Surrogate-model predictions

formula & theory & remark & interfacial work of separation [J m⁻²] \\
\hline
ScS (100) on AuZn (111) & ML-r2SCAN+rVV10 & - & 1.39 \\
P42/n Ag4SiO4(111) on P3121 BeF2(10-10) & ML-r2SCAN+rVV10 & - & 0.87 \\
NbSi$_{2}$ (10$\bar{1}$0) on Pt$_{2}$Si (112) & ML-r2SCAN+rVV10 & - & 3.12 \\
InSb (111)A on BaAgSb (0001) & ML-r2SCAN+rVV10 & - & 0.94 \\
Sb (0001) on Ir$_{3}$Si (001) & ML-r2SCAN+rVV10 & - & 2.5 \\
Fm-3m Pd(100) on Pnma CaZrO3(001) & ML-r2SCAN+rVV10 & this method failed a lab check: work of separation & 1.53 \\
Be (0001) coating on CuAl2-structured Mo$_{2}$B (101) & ML-r2SCAN+rVV10 & this method has passed no lab check, and failed one on pairs that react & 4.22 \\
Hf(0001) on TaC(001) (rock salt structure) & ML-r2SCAN+rVV10 & this method has passed no lab check, and failed one on pairs that react & 3.57 \\